Surrogate-model predictions for materials that may not exist (not calculations)

ML-HSE run on AuOF (space group P21/m) finished: estimated band gap = 2.82 eV
ML-r²SCAN+rVV10 run on R-3c ScBO3(10-14) on Fd-3m La2Hf2O7(110) (remark: this method failed a lab check) finished: work of separation = 1.07 J/m²
ML-r²SCAN with HSE06 band edges run on BaZnSi3P4 (space group P21/m), P self-interstitial, in the growth regime where the defect forms most readily (remark: further charges may be stable) finished: formation energy with Fermi level in mid gap = 1.90 eV
ML-GGA-PBEsol run on LuZrMn6Sn2Rh14 (space group Cmmm) finished: phonon-limited resistivity at 300 K = 34.6 μΩ cm
ML-HSE run on bismuth manganese chromium oxide Bi2MnCrO6 (space group P1) finished: estimated band gap = 2.12 eV
ML-r²SCAN run on Pt3Ta/a-Al2O3 (remark: a learned potential made the glass; this method failed a lab check) finished: effective work function = 4.83 eV
ML-r²SCAN+rVV10 run on Ca3SbTe (space group Cmce) (remark: without LO-TO splitting) finished: top optical phonon = 238 cm-1
ML-r²SCAN run on In2SiO5 (space group Pnnm) finished: electronic permittivity by r2SCAN = 3.18
ML-r²SCAN run on Ba-Mg-Pt-Al compound BaMg2PtAl (space group P4/mmm) finished: energy of formation = -0.55 eV/atom
ML-HSE run on YTh2U2Bi3O16 (space group F222) finished: estimated band gap = 3.02 eV
ML-r²SCAN+rVV10 with HSE06 band edges run on Immm Sr2PdO3(001) on R-3m AgScO2(01-12) finished: valence offset (film less substrate) = 0.50 eV
ML-r²SCAN+rVV10 with HSE06 band edges run on KTbS2(10-14) [R-3m] on Be2C(111) [Fm-3m] (remark: 4f levels left out) finished: valence offset (film less substrate) = -2.09 eV
ML-r²SCAN+rVV10 run on MgCl2(0001) [P-3m1] deposited on HfZrO4(102) [P21] [ferroelectric hafnia (210)] (remark: this method failed a lab check) finished: work of separation = 0.33 J/m²
ML-GGA-PBEsol run on Ga-Ag-Au compound Ga5Ag8Au12 (space group I4/m) finished: phonon-limited resistivity at 300 K = 13.1 μΩ cm
ML-r²SCAN+rVV10 run on Au(111) on Li2SiO3(100) (lithium metasilicate structure) (remark: this method failed a lab check) finished: work of separation = 0.47 J/m²
ML-r²SCAN run on In3Ta/a-SiO2 (remark: a learned potential made the glass) finished: unrelaxed work of separation = 0.07 J/m²